Neural-network predictions for possibly hypothetical materials (not simulated directly)

an ML model of the study of adsorption in HSE06 (starting from r2SCAN's structures) run on IrPdSi₂ (011) [P2₁/m, #11] finished: hybrid-DFT (HSE06) adsorption energy for *Cl = -1.37 eV
an ML model of the study of adsorption in HSE06 (starting from r2SCAN+rVV10's structures) run on MnSr₅S₆ (113) [C2/m, #12] finished: hybrid-DFT (HSE06) adsorption energy for *O = 1.61 eV
ML-RPBE run on Rb4Cu4Pt4Ge3NbAs4 [C2], (201) surface finished: nitrogen adsorption energy calculated with the RPBE functional = 0.56 eV
an ML model of the study of adsorption in HSE06 (starting from r2SCAN's structures) run on PbSnO₂ (100) [P4̄, #81] finished: E_ads of OH (HSE06) = 0.66 eV
ML-RPBE run on TiCuSi (112̄1) [P6̄2m, #189] finished: hydrogen adsorption energy calculated with the RPBE functional = -0.71 eV
ML-r2SCAN meta-GGA run on Ti3InO [Pm-3m], (100) surface finished: adsorption energy E_ads of H at the r2SCAN level = -0.83 eV
ML-RPBE run on Tl₂LuIn (100) [P4/mmm, #123] finished: nitrogen adsorption energy calculated with the RPBE functional = -0.53 eV
ML-r2SCAN meta-GGA run on Nb11ReB12 [Pm], (10-2) surface finished: adsorption energy E_ads of Cl at the r2SCAN level = -2.31 eV
ML-RPBE run on RhCr₃V₄ (100) [P4/mmm, #123] finished: hydrogen adsorption energy calculated with the RPBE functional = -0.76 eV
an ML model of the study of adsorption in HSE06+D4 (starting from r2SCAN+rVV10's structures) run on Zn₃CdS₄ (111̄) [Pm, #6] finished: S adsorption energy (HSE06+D4) = 0.85 eV
an ML model of the study of adsorption in HSE06 (starting from r2SCAN's structures) run on Na₂LiSb₃Ru₃ (0001) [P3, #143] finished: hybrid-DFT (HSE06) adsorption energy for *H = -0.44 eV
ML-RPBE run on ZrAl8C7 [R-3m], (0001) surface finished: carbon adsorption energy calculated with the RPBE functional = 3.99 eV
an ML model of the study of adsorption in HSE06 (starting from r2SCAN's structures) run on Zr2TaTc2C3 [C2], (111) surface finished: E_ads of HCOO (HSE06) = -3.13 eV
ML-RPBE run on CoWB (112) [Pnma, #62] finished: oxygen adsorption energy calculated with the RPBE functional = -1.18 eV
ML-r2SCAN meta-GGA run on Ta14In2Mo7W [R-3m], (01-12) surface finished: adsorption energy E_ads of O at the r2SCAN level = -2.83 eV
an ML model of the study of adsorption in HSE06+D4 (starting from r2SCAN's structures) run on Nb4C3 [C2/c], (11-1) surface finished: E_ads of CO (HSE06+D4) = -3.13 eV